Estimated by a model fitted to DFT

{"formula": "bulk 2H-WS2", "case": "Zr_W-V_S complex", "xc": "ML-estimated HSE06", "remark": "shallow levels aren't counted", "ε(-1/-2) measured down from the conduction band edge [eV]": 0.88}
{"formula": "monoclinic ZrO2", "case": "N on O's site next to interstitial Ni", "xc": "ML-HSE06", "remark": "shallow levels aren't counted", "0/-1 ionization level above the VBM [eV]": 3.5}
{"formula": "ZnSe", "sg": "F-43m", "case": "interstitially diffusing Be, q = +2, zinc-blende", "xc": "ML-estimated r2SCAN", "migration barrier [eV]": 0.6}
{"formula": "o-HfO2", "sg": "Pca21", "case": "Sc on Hf's site next to interstitial Co", "xc": "surrogate HSE06", "remark": "shallow levels aren't counted", "transition level for -1/-2 relative to the VBM [eV]": 5.21}
{"formula": "α-quartz SiO2", "case": "complex of a Cu interstitial and interstitial N", "xc": "ML-predicted HSE06", "pair binding energy at total charge +2 [eV]": -0.49}
{"formula": "zinc-blende CdTe", "case": "In on Cd's site next to Se on Te's site", "xc": "surrogate HSE06", "reaction energy gain for In_Cd(+1) + Se_Te(0) → In_Cd–Se_Te(+1) [eV]": 0.09}
{"formula": "alpha-Al2O3", "sg": "R-3c", "case": "interstitial Cr immediately neighbouring Si substituting for Al", "xc": "ML-HSE06", "remark": "shallow levels aren't counted", "location of ε(+2/+1) above the valence band edge [eV]": 4.69}
{"formula": "hafnon, HfSiO4", "case": "V_O-Ni_i complex", "xc": "estimated HSE06", "remark": "shallow levels aren't counted", "(+3/+2) level measured from the valence band maximum [eV]": 1.71}
{"formula": "tetragonal SrTiO3", "sg": "I4/mcm", "case": "complex of a V_Sr vacancy and interstitial C", "xc": "estimated HSE06", "reaction energy gain for v_Sr(-2) + C_i(+2) → v_Sr–C_i(0) [eV]": 1.82}
{"formula": "sinoite (Si2N2O)", "case": "Ta atom occupying a Si site next to a vacancy on the O site", "xc": "estimated HSE06", "Fermi-level-dependent binding energy at the valence band's top [eV]": -0.85}
{"formula": "β-Si3N4", "case": "nearest-neighbor pair of interstitial H and a Zr atom occupying a Si site", "xc": "ML-HSE06", "equilibrium binding energy at mid-gap [eV]": 0.31}
{"formula": "cubic Sc2O3", "sg": "Ia-3", "case": "Mg_Sc substitutional defect and an interstitial Co atom on neighbouring sites", "xc": "ML-predicted HSE06", "remark": "shallow levels aren't counted", "distance of the +1/0 level below the conduction band [eV]": 2.49}
{"formula": "zircon, ZrSiO4", "case": "complex of Fe substituting for Si and Sn at a Si site", "xc": "ML-predicted HSE06", "binding energy (attraction positive) for Fe_Si(0) + Sn_Si(0) → Fe_Si–Sn_Si(0) [eV]": 0.14}
{"formula": "Y2O3", "case": "F atom at an interstitial site with charge +1, bixbyite", "xc": "ML-r2SCAN", "activation energy for migration [eV]": 1.91}
{"formula": "cuprite (cuprous oxide)", "case": "complex formed by vanadium at an interstitial site and Li at an interstitial site", "xc": "ML-estimated hybrid DFT (HSE06)", "binding energy (positive if they attract) (Li_i(0) + vanadium_i(0) → Li_i–vanadium_i(0)) [eV]": 0.81}
{"formula": "GaN", "sg": "P63mc", "case": "mobile interstitial W with charge +4, wurtzite", "xc": "estimated r2SCAN", "long-range migration barrier [eV]": 1.48}
{"formula": "diamond cubic Si", "case": "Na atom at an interstitial site next to a Ni interstitial", "xc": "ML-HSE06", "binding energy (attraction positive) for Na_i(+1) + Ni_i(0) → Na_i–Ni_i(+1) [eV]": 0.06}
{"formula": "HfZrO4", "sg": "Pc", "case": "one P atom in place of a host Zr atom adjacent to a single O vacancy, an ordered alloy", "xc": "surrogate HSE06", "remark": "shallow levels aren't counted", "CBM-referenced depth of ε(-1/-2) [eV]": 0.77}
{"formula": "4H-SiC", "case": "empty C lattice site as a nearest neighbour of the La-on-Si substitution", "xc": "ML-estimated HSE06", "remark": "shallow levels aren't counted", "transition level above valence band (+2/+1) [eV]": 0.15}
{"formula": "bixbyite In2O3", "case": "Ga on O's site next to Hf on In's site", "xc": "estimated HSE06", "remark": "shallow levels aren't counted", "+2/+1 thermodynamic level (from VBM) [eV]": 1.75}
{"formula": "ZnO", "case": "C in interstitial configuration in charge state 0, wurtzite", "xc": "surrogate r2SCAN", "activation energy for migration [eV]": 1.42}
{"formula": "wurtzite AlN", "case": "first-neighbour pair formed by one N atom in an interstitial position and an extra K atom between lattice sites", "xc": "ML-HSE06", "binding energy of the 0 complex [eV]": 1.23}
{"formula": "rock-salt MgO", "case": "Fe in place of one Mg atom paired with substitutional P on the O sublattice", "xc": "ML-estimated HSE06", "complex binding energy, Fe_Mg(+1) + P_O(-1) → Fe_Mg–P_O(0) [eV]": 1.76}
{"formula": "β-Ga2O3", "sg": "C2/m", "case": "interstitial Fe next to interstitial Fe", "xc": "estimated HSE06", "E_B (neutral) [eV]": 0.27}